# ML estimates for possibly hypothetical materials

Task: estimate the ML-r2SCAN+rVV10 result for Mg3Si4O10(OH)2 (P-1).
Answer: effective mass of electrons 0.50 mₑ

Task: estimate the ML-r2SCAN+rVV10 result for Fr2BaTe4 (I4/mmm).
Answer: effective mass of electrons 0.37 mₑ

Q: What does ML-r2SCAN+rVV10 give for Sr6Ca3Te2As3I3Br2 (P-1)?
A: The effective mass of electrons is 0.50 mₑ.

Task: estimate the ML-r2SCAN+rVV10 result for C20H18MgN8O10 (R-3m).
Answer: effective mass of electrons 8.4 mₑ

Q: What does ML-r²SCAN give for DyClF2 (P21/m)?
A: The effective mass of electrons is 1.65 mₑ.

Task: estimate the ML-r2SCAN+rVV10 result for Cs2RuCl4F2 (I4/mmm).
Answer: effective mass of electrons 37 mₑ

Q: What does ML-r²SCAN give for RbZnAlAs2 (Cmme)?
A: The effective mass of electrons is 0.33 mₑ.

Task: estimate the ML-r2SCAN+rVV10 result for Sr3Te2Br2 (R-3m).
Answer: effective mass of electrons 0.53 mₑ

Task: estimate the ML-r2SCAN+rVV10 result for C7H5NO3S (P21/c).
Answer: effective mass of electrons 5.6 mₑ

Q: What does ML-r2SCAN+rVV10 give for Rb6HBr3Cl2 (C2/m)?
A: The effective mass of electrons is 0.72 mₑ.

Q: What does ML-r²SCAN give for LiAlF4 (Cmmm)?
A: The effective mass of electrons is 0.63 mₑ.

Q: What does ML-r2SCAN+U give for ordered NaW0.5Mo0.5O3 (P21/c)?
A: The effective mass of electrons is 0.73 mₑ.

Task: estimate the ML-r2SCAN+rVV10 result for C7H8O2Se (P-1).
Answer: effective mass of electrons 3.7 mₑ

Task: estimate the ML-r2SCAN+U result for MgB4O8 (C2/m).
Answer: effective mass of electrons 5.0 mₑ

Q: What does ML-r2SCAN+U give for Al3FrF6 (Pnnm)?
A: The effective mass of electrons is 0.73 mₑ.

Task: estimate the ML-r²SCAN result for KSb(PO4)2 (P21/m).
Answer: effective mass of electrons 1.00 mₑ

Task: estimate the ML-r2SCAN+U result for Li2GeMo3O8 (C2/c).
Answer: effective mass of electrons 5.8 mₑ

Task: estimate the ML-r2SCAN+U result for BaCo2O4 (Pmmn).
Answer: effective mass of electrons 1.41 mₑ

Q: What does ML-r²SCAN give for SrMg2Ti2S7 (Imm2)?
A: The effective mass of electrons is 1.12 mₑ.

Q: What does ML-r²SCAN give for Ba2SrZr2O7 (I4/mmm)?
A: The effective mass of electrons is 0.62 mₑ.

Task: estimate the ML-r2SCAN+rVV10 result for ordered In0.5Ga0.5As0.5P0.5 (R3m).
Answer: effective mass of electrons 0.061 mₑ

Q: What does ML-r2SCAN+U+rVV10 give for Fe(OH)Cl (C2/m)?
A: The effective mass of electrons is 10.3 mₑ.

Task: estimate the ML-r2SCAN+rVV10 result for Ag3LaNp2Se6 (C2/m).
Answer: effective mass of electrons 0.95 mₑ

Task: estimate the ML-r2SCAN+rVV10 result for S5H4CdN2O5 (P21/c).
Answer: effective mass of electrons 5.3 mₑ

Q: What does ML-r2SCAN+U give for CaLaV2O8 (F222)?
A: The effective mass of electrons is 5.9 mₑ.

Task: estimate the ML-r²SCAN result for BaSr4U3O14 (Cmce).
Answer: effective mass of electrons 34 mₑ

Task: estimate the ML-r2SCAN+rVV10 result for Sr13Sn8Si6P22 (I-42m).
Answer: effective mass of electrons 0.68 mₑ

Task: estimate the ML-r2SCAN+rVV10 result for LiNpBr3Cl3 (Cm).
Answer: effective mass of electrons 11.1 mₑ

Task: estimate the ML-r2SCAN+rVV10 result for B16H14IGaO (P21).
Answer: effective mass of electrons 4.2 mₑ

Q: What does ML-r2SCAN+rVV10 give for C19H15N3 (P-1)?
A: The effective mass of electrons is 6.0 mₑ.

Task: estimate the ML-r²SCAN result for Bi2CuPdO6 (P21/c).
Answer: effective mass of electrons 1.49 mₑ

Q: What does ML-r2SCAN+rVV10 give for FrCaInCl6 (P312)?
A: The effective mass of electrons is 0.87 mₑ.